# Learned estimates of DFT results

We ran ML-DFT-HSE06 on a vanadium antisite on the scandium site in ScVO2(TeO3)2 in P2_1/c, no. 14 (remark: further charges may be stable) and found that its donor level (+/0) above Ev is 1.78 eV. When Ge vacancy in Be2Ge3O8 in C2/m is calculated with ML-r2SCAN with HSE06 band edges (remark: further charges may be stable), the donor level (+/0) above Ev is 1.33 eV.